These calculated values have been blurred a little, so none is exact.

In this work, the E(-2/-3) - E_VBM for the complex formed by B incorporated on the Si sublattice and Hf incorporated on the Si sublattice (BSi–HfSi) in beta-Si3N4 (remark: some electrons of B_Si–Hf_Si(-2) may be the host's own; some electrons of B_Si–Hf_Si(-3) may be the host's own) at the approximate HSE level is 5.57 eV.
Q: What is the approximate r²SCAN upper bound on the 3D migration barrier for V_O-mediated N_O diffusion in wurtzite ZnO (1+ charge state)? A: about 1.8 eV.
Estimated lowest energy found at a separation of 4.31 Å relative to the nearest-neighbor pair (charge state +2) for Ti on Zr's site next to a vacancy of O in monoclinic ZrO2 (P21/c) (approximate r²SCAN): 0.48 eV.
The approximate r²SCAN (Ansatz, on VASP's structure) n-SBH change for B_Si at the a-Ti0.50Si0.50/Si contact (plane 3, site 1, 4 Si neighbours, sample 5) is 0.32 eV.
This section concerns F-43m CdSe(100) on P4/nmm AcOBr(001), whose ideal work of separation (W_sep) in approximate r²SCAN+rVV10 is 0.69 J/m².
